Machine-learning estimates, not calculations

formula & symmetry & system & functional & remark & result \\
\hline
α-quartz SiO2 & P3_221, No. 154 & complex formed by a Fe interstitial and a substitutional Ge impurity at the Si site & surrogate HSE06 & shallow levels aren't counted & (+2/+1) thermodynamic transition level above the valence band edge 1.38 eV \\
4H-SiC & - & complex formed by a substitutional vanadium impurity at the C site and a substitutional Sc impurity at the Si site & ML-HSE06 & shallow levels aren't counted & acceptor ionization energy (0/−1) 2.52 eV \\
sapphire (Al2O3) & - & complex formed by a vacant Al site and a substitutional Be impurity at the Al site & estimated HSE06 & shallow levels aren't counted & (−1/−2) thermodynamic transition level above the valence band edge 1.85 eV \\